Approximate values from a learned model for materials that may not exist:

Calculations on Se-Ge-Ga glass (43 at.% Ge and 9 at.% Ga, balance Se) with ML-r2SCAN+D3 (remark: a learned potential made the glass) yield a formation energy of -0.2 eV/atom.
Calculations on P63/mmc Mg(10-11) on P2/c ZnWO4(010) with ML-r2SCAN+rVV10 (remark: this method failed a lab check) yield an ideal work of separation (W$_{sep}$) of 1.1 J/m^2.
With ML-r2SCAN, we obtain for Sr dissolved in Pd at 600 K a free energy of solute segregation to grain boundaries of -1.1 eV.
Calculations on Sr$_{3}$CaSi$_{8}$ (R3m) with ML-HSE06 yield an estimated energy band gap of 0.0 eV.
With ML-r2SCAN, we obtain for Zr and Zn on each other's sites in Zr2Zn3Al (P63/mmc) (charge: 0) a site-exchange energy for two neighboring atoms of 2.0 eV.
Calculations on the (010) surface plane of beta-Dy$_{2}$B$_{4}$O$_{9}$ (from the bulk band edges) with ML-r2SCAN (remark: 4f levels left out) yield a valence band maximum below the vacuum level of 7.2 eV.
Calculations on Te-Ge-Sb glass (31 at.% Ge and 14 at.% Sb, balance Te) with ML-r2SCAN+rVV10 (remark: a learned potential made the glass) yield a formation energy of 0.0 eV/atom.
Calculations on Bi$_{3}$Fe deposited on amorphous HfO$_{2}$ with ML-r2SCAN (remark: a learned potential made the glass) yield a rigid work of separation of 0.2 J/m^2.
Calculations on LiIn$_{2}$Se$_{3}$Br (Cm) with ML-HSE06 yield an estimated energy band gap of 2.1 eV.
With ML-r2SCAN, we obtain for Al and Ti on each other's sites in Ti3Al2C (P4132) (charge: 0) a site-exchange energy for two neighboring atoms of 2.1 eV.
Calculations on a Cr$_{3}$Ge contact on AlAs(001) with ML-r2SCAN yield an interface energy E$_{int}$ of 1.9 J/m^2.
With ML-r2SCAN, we obtain for FeNbMn (I4mm) a ΔE$_{f}$ of 0.1 eV/atom.
Calculations on P on As's site in TaRuAs (F-43m) with ML-HSE06 (remark: further charges may be stable) yield an acceptor level (0/-1) above E$_{v}$ of 1.5 eV.
With ML-r2SCAN+rVV10 with HSE06 band edges, we obtain for a NdAlO$_{3}$(10-11)/tetragonal GeO$_{2}$(110) junction (remark: 4f levels left out) a hole barrier from NdAlO$_{3}$ into GeO$_{2}$ of -0.2 eV.
With ML-r2SCAN+rVV10 with HSE06 band edges, we obtain for a RbLaO$_{2}$(0001)/CuInS$_{2}$(110) junction a hole barrier from RbLaO$_{2}$ into CuInS$_{2}$ of 0.5 eV.
Calculations on a ZrIr$_{3}$ contact on AlGaSb$_{2}$(001) with ML-r2SCAN with HSE06 band edges (remark: this method failed a lab check) yield a Φ$_{Bn}$ of 0.5 eV.
With ML-r2SCAN+rVV10 with HSE06 band edges, we obtain for the Sn(100)/ZnGa$_{2}$O$_{4}$(001) interface a Φ$_{Bn}$ of 0.6 eV.
With ML-r2SCAN with HSE06 band edges, we obtain for a RhGa contact on AlGaAs$_{2}$(110) (remark: this method failed a lab check) a Φ$_{Bn}$ of 0.9 eV.
Calculations on Cs$_{3}$Na$_{3}$La$_{6}$Sb$_{2}$Se$_{16}$ (P1) with ML-r2SCAN yield an ion-clamped dielectric constant (r²SCAN) of 5.8.
With ML-r2SCAN, we obtain for the (311) surface of Mn2TiGe (Fm-3m) a surface energy of 1.6 J/m^2.
Calculations on nitrogen at the oxygen position ($\mathrm{N_{O}}$) in Ca$_{3}$Al$_{2}$Si$_{3}$O$_{12}$ (Ia-3d) (optimal growth conditions for forming the defect) with ML-r2SCAN with HSE06 band edges (remark: further charges may be stable) yield a formation energy (E$_{F}$ = E$_{g}$/2) of 2.1 eV.
Calculations on Sr$_{3}$ScCd$_{3}$P$_{7}$ (P2) with ML-r2SCAN yield a m$_{h}$* of 0.5 mₑ.
Calculations on C$_{18}$H$_{36}$Cl$_{4}$N$_{8}$O$_{6}$Pt (P-1) with ML-HSE06 yield an estimated energy band gap of 3.4 eV.
Calculations on an AuCu contact on InP(001) with ML-r2SCAN with HSE06 band edges (remark: this method failed a lab check) yield a Φ$_{Bn}$ of 0.4 eV.
Calculations on AlV deposited on amorphous SiO$_{2}$ with ML-r2SCAN (remark: a learned potential made the glass; this method failed a lab check) yield a Φ$_{m}$,eff of 4.0 eV.
Calculations on Pm-3m NbRh3(111) on P42/nmc ZrO2(100) with ML-r2SCAN+rVV10 with HSE06 band edges (remark: this method failed a lab check) yield a Φ$_{Bn}$ of 1.8 eV.
Calculations on Si$_{30.6}$Ca$_{5}$Sr$_{2.7}$O$_{47.5}$N$_{14.2}$ glass with ML-r2SCAN+rVV10 (remark: a learned potential made the glass) yield a formation energy of -2.6 eV/atom.
With ML-r2SCAN, we obtain for Li$_{3}$VO$_{2}$S$_{2}$ (Pbca) a m$_{h}$* of 4 mₑ.
Calculations on the (010) surface plane of Mn$_{3}$Fe$_{9}$Si$_{4}$ (Amm2) with ML-r2SCAN yield a surface energy of 2.0 J/m^2.
With ML-r2SCAN+U and HSE06, we obtain for TlGaSi$_{2}$O$_{6}$ (P1) a low-frequency dielectric constant of 10.
Calculations on ZnF$_{2}$(110) grown on InGaAs$_{2}$(100) [zincblende (110)] with ML-r2SCAN+rVV10 (remark: this method failed a lab check) yield an ideal work of separation (W$_{sep}$) of 0.7 J/m^2.
With ML-r2SCAN+rVV10 and HSE06, we obtain for KSn$_{2}$VF$_{8}$ (P-1) an ε$_{∞}$ of 2.7.